These calculated values have been blurred a little, so none is exact

approximate HSE06 gives Re substituting for Mo next to a V_Mo vacancy in 2H-MoS2 (space group P63/mmc) (remark: the donor level of Re_Mo is probably too deep) a reaction energy gain for Re_Mo(0) + v_Mo(-2) → Re_Mo–v_Mo(-2) of 1.11 eV.

approximate HSE06 predicts that the N_O-H_i complex in rhombohedral perovskite LaAlO3 has an energy gain upon N_O(+4) + H_i(+1) → N_O–H_i(+5) of -0.75 eV.